Learned estimates of DFT results (not first-principles results)

We ran ML-r2SCAN+rVV10 with HSE06 band edges on a hydrogen interstitial defect in Rb<sub>3</sub>Sb (P6<sub>3</sub>/mmc) (in the growth limit that most favours this defect) (remark: further charges may be stable) and found that its defect formation energy E^f for a mid-gap Fermi level is 0.71 eV.
We ran an ML model of the study of a defect (r2SCAN+rVV10, against HSE06's band edges) on nitrogen on the selenium site in InSe (P-6m2) (remark: further charges may be stable) and found that its E<sub>f</sub>(defect) at E<sub>F</sub> = (E<sub>V</sub> + E<sub>C</sub>)/2 for the most favorable chemical potentials is 2.39 eV.
We ran ML-r2SCAN+rVV10 with HSE06 band edges on antisite gallium on the boron sublattice in Ga<sub>2</sub>BAsS<sub>2</sub> (P3m1) (in the growth limit that most favours this defect) (remark: further charges may be stable) and found that its defect formation energy E^f for a mid-gap Fermi level is 0.30 eV.
When antimony on the bismuth site in AgBiSCl<sub>2</sub> (Cmcm) (in the growth limit that most favours this defect) is calculated with ML-r2SCAN with HSE06 band edges (remark: further charges may be stable), the defect formation energy E^f for a mid-gap Fermi level is 0.16 eV.
We ran an ML model of the study of a defect (r2SCAN, against HSE06's band edges) on a cobalt interstitial defect in TiSSe (P2<sub>1</sub>3) (remark: further charges may be stable) and found that its E<sub>f</sub>(defect) at E<sub>F</sub> = (E<sub>V</sub> + E<sub>C</sub>)/2 for the most favorable chemical potentials is 0.72 eV.
When selenium on the phosphorus site in Zn<sub>2</sub>Si<sub>2</sub>AsP<sub>3</sub> (C2) (in the growth limit that most favours this defect) is calculated with ML-r2SCAN with HSE06 band edges (remark: further charges may be stable), the defect formation energy E^f for a mid-gap Fermi level is 0.68 eV.
When lanthanum on the lithium site in Li<sub>8</sub>TaP<sub>7</sub>O<sub>24</sub> (R3) (in the growth limit that most favours this defect) is calculated with ML-r2SCAN with HSE06 band edges (remark: further charges may be stable), the defect formation energy E^f for a mid-gap Fermi level is 1.08 eV.
When aluminum on the magnesium site in Mg<sub>5</sub>(BO<sub>3</sub>)<sub>3</sub>F (Pnma) (in the growth limit that most favours this defect) is calculated with ML-r2SCAN with HSE06 band edges (remark: further charges may be stable), the defect formation energy E^f for a mid-gap Fermi level is 0.15 eV.